Neural-network predictions for possibly hypothetical materials (not first-principles results)

Zn2SiSe3 (space group Cc)
functional: ML-r2SCAN
isotropic average of the lattice thermal conductivity tensor at 300 K without isotopic disorder (phonon Boltzmann equation, r2SCAN meta-GGA): 6.5 W/mK

Tl(10-10)/ML InSe contact
functional: ML-r²SCAN+rVV10 with HSE06 band edges
remark: this method failed a lab check
E_c − E_F at the interface: 0.07 eV

monoclinic Sr15Si7SbPt14Au3 (space group C2/c)
functional: ML-r2SCAN
plasma energy ħω_p (r2SCAN): 1.92 eV

trigonal BaBTaO5(10-10) (space group P3_121)
functional: ML-r²SCAN+rVV10
E_vac − E_VBM: 6.67 eV

rhombohedral Ba4PtO6 (space group R-3c)
functional: ML-HSEsol
predicted band gap: 3.53 eV

triclinic Ni13H15InN2 (space group P-1)
functional: ML-r²SCAN+rVV10
G-modulus: 41.1 GPa

rhombohedral ZrCuAl2 (space group R-3m), interchange of one Cu atom and one Al atom, charge: 0
functional: ML-r2SCAN
energy cost of swapping two nearby atoms: 0.88 eV

TiSi(001) (Pnma) on top of ZnTe(100) (F-43m)
functional: ML-r²SCAN+rVV10 with HSE06 band edges
remark: this method failed a lab check
E_c − E_F at the interface: 1.36 eV

triclinic rubidium niobate
functional: ML-r2SCAN
m_h*: 6.4 m_e

tetragonal Li3TaV3Pb2O13 (space group I4/mmm)
functional: ML-r2SCAN
m_h*: 9.4 m_e

NaZn4P3 (space group R-3m)
functional: ML-evGW0
predicted band gap: 1.40 eV

orthorhombic BaZn2As2(010) (space group Fddd)
functional: ML-r²SCAN+rVV10
surface energy per unit area: 0.74 J/m²

amorphous Ge32Ga14Se37Te17
functional: ML-r²SCAN+D3
remark: a learned potential made the glass
ΔE_form: -0.20 eV per atom

tetragonal Er2Ti2O5S2 (space group I4/mmm), point defect Ti(Er), Δμ at the growth limit of lowest defect ΔH_f
functional: ML-r²SCAN with HSE06 band edges
remark: further charges may be stable
formation energy with the Fermi level at midgap: 0.57 eV

amorphous SiO2–HfO2 dielectric stack incorporating a layer of Nd–Ge–O with cation fractions of 75% Nd and 25% Ge
functional: ML-r2SCAN
remark: a learned potential made the glass; this method failed a lab check; the HfO2 is largely crystalline
Vth change: -0.460 V

trigonal Ti6Ga3C2 (space group P31m)
functional: ML-r2SCAN
G-modulus: 91 GPa

tetragonal ordered Hg0.5Mg0.5S(100) (space group P-4m2)
functional: ML-r²SCAN+rVV10
E_vac − E_VBM: 6.31 eV

TiAl3(001) (I4/mmm) on top of Na2Se(111) (Fm-3m)
functional: ML-r²SCAN+rVV10 with HSE06 band edges
remark: this method failed a lab check
E_c − E_F at the interface: 0.26 eV

crystalline MoBeN2 on amorphous ZrO2
functional: ML-r2SCAN
remark: a learned potential made the glass; this method failed a lab check
effective work function: 3.83 eV

IrO2(110)/ML α-In2Se3 (tetrahedral In down) contact
functional: ML-r²SCAN+rVV10
W_ad (unrelaxed): 1.08 J/m²

hexagonal Pt2Mg3In2 (space group P6_3/mmc)
functional: ML-r2SCAN
predicted band gap: 0.00 eV

triclinic C18H14O4(-111) (space group P-1)
functional: ML-r2SCAN
surface energy per unit area: 0.09 J/m²

Cs2PbCl4 (space group I4/mmm)
functional: ML-r²SCAN+rVV10
m_e*: 0.42 m_e

orthorhombic Mg3AsN (space group Pnma), T = 300 K
functional: ML-r2SCAN
k_L (no isotope scattering): 4.7 W/mK